# Learned estimates of DFT results for real and hypothetical materials (not first-principles results)

[ML-DFT-r2SCAN] Ag₄CuF₆ in P4/mnc, #128: shear modulus = 12.7 GPa
[ML-r²SCAN with hybrid band edges] a-Be₂In₂O₅/InGaSb₂ interface (remark: a learned potential made the glass; this method failed a lab check): electron barrier = 0.85 eV
[ML-r²SCAN+rVV10 with HSE06 band edges] α-Ga(100) on top of rutile CoF₂(110) (remark: this method failed a lab check): electron barrier = 2.33 eV
[ML-DFT-r2SCAN] DyRhPt₅ in P4/mmm, #123: resistivity at 300 K = 19.3 μΩ cm
[ML-RPBE] Pb₃GaO₅(101) surface in P4/ncc, #130: adsorption energy of H by RPBE = -0.28 eV
[ML-r²SCAN+rVV10 with HSE06 band edges] CsCl-type PrCd(100) on top of HfO₂(011) [Pbca] (remark: this method failed a lab check; 4f levels left out): electron barrier = 0.98 eV
[ML-r²SCAN+U] CoGaO₃ in R3̄, #148 (remark: without LO-TO splitting): highest zone-center phonon = 702 cm-1
[ML-r²SCAN+rVV10 with HSE06 band edges] I4/mcm TlSe(211) on Pbca HfO2(011), fit 2: valence offset (film less substrate) = 2.80 eV
[ML-DFT-HSE06] Mg2Zn3TeS4 in P21, Mg on S's site (remark: further charges may be stable): transition level above valence band (0/-1) = 2.70 eV
[ML-DFT-HSE06] Sr₄HfN₄(100) surface in P1̄, #2, from the bulk band edges: ionization potential = 2.27 eV
[ML-DFT-PBEsol] Ta₆V₃P₂C₇ in P6̄m2, #187: resistivity at 300 K = 50 μΩ cm
[ML-r²SCAN with hybrid band edges] a-Zr₀.₇Hf₀.₃O₁.₂₂N₀.₅₂/InP interface (remark: a learned potential made the glass; this method failed a lab check): electron barrier = 1.58 eV